Surrogate-model predictions

Calculations on the Zr–vacancy pair moving on the C sublattice in 3C-SiC (+1 charge state) with surrogate r²SCAN yield a migration barrier of 6.09 eV.

Calculations on a complex of substitutional I on the O site and substitutional I on the O site (IO–IO) in monoclinic HfO2 [P21/c, monoclinic] with estimated HSE (remark: shallow levels aren't counted) yield a (+4/+6) defect level above the top of the valence band of 0.58 eV.

Calculations on a complex of substitutional Ca on the Al site and substitutional Ag on the Al site (CaAl–AgAl) in alpha-Al2O3 with ML-predicted HSE (remark: shallow levels aren't counted) yield a (+1/+2) defect level above the top of the valence band of 0.12 eV.

With surrogate r²SCAN, we obtain for interstitial O (O(i)) diffusion in zinc-blende GaAs (-2 charge state) a migration barrier of 1.71 eV.

With ML-HSE, we obtain for Pt on Si's site next to interstitial Be in diamond cubic Si [Fd-3m] (remark: shallow levels aren't counted) a (+1/+2) defect level above the top of the valence band of 0.16 eV.

Calculations on interstitial Cu (Cu(i)) diffusion in wurtzite GaN (+2 charge state) with surrogate r²SCAN yield a migration barrier of 0.82 eV.

With ML-predicted HSE, we obtain for a complex of substitutional Cd on the Al site and substitutional B on the Al site (CdAl–BAl) in w-AlN a pair binding energy for (B(Al)-Cd(Al))⁰ formed from B(Al)⁰ + Cd(Al)⁰ (energy released on pairing) of 0.63 eV.

Calculations on a complex of substitutional Mo on the Ga site and Ga on the O site (MoGa–GaO) in monoclinic Ga2O3 with ML-estimated HSE yield a pair binding energy for (Ga(O)-Mo(Ga))⁺² formed from Ga(O)⁺¹ + Mo(Ga)⁺¹ (energy released on pairing) of 0.83 eV.

With ML-estimated HSE, we obtain for a complex of Na at an interstitial site and substitutional Fe on the In site (Na(i)–Fe(In)) in bixbyite In2O3 (remark: shallow levels aren't counted) a (0/+1) defect level above the top of the valence band of 1.92 eV.

Calculations on Ru migration by the interstitial mechanism in ZrO2 [P21/c] (monoclinic, charge +3) with ML-predicted r²SCAN yield a migration barrier of 3.23 eV.

With ML-predicted r²SCAN, we obtain for In migration by the interstitial mechanism in CaF2 [Fm-3m] (fluorite-type, charge +1) a migration barrier of 1.17 eV.

With surrogate HSE, we obtain for a complex of substitutional Si on the Hf site and substitutional In on the Zr site (SiHf–InZr) in HfZrO4 [Pc, monoclinic] (an ordered alloy) a pair binding energy for (In(Zr)-Si(Hf))⁺¹ formed from In(Zr)⁰ + Si(Hf)⁺¹ (energy released on pairing) of 0.46 eV.

Calculations on a complex of an In vacancy and substitutional P on the In site (VIn–PIn) in InGaZnO4 [P2/m, monoclinic] (an ordered alloy) with ML-HSE (remark: shallow levels aren't counted) yield a (−1/0) defect level above the top of the valence band of 1.09 eV.

Calculations on a complex of H at an interstitial site and substitutional Sn on the Ge site (H(i)–Sn(Ge)) in rutile GeO2 with surrogate HSE yield a pair binding energy for neutral pair from neutral constituents (energy released on pairing) of 0.01 eV.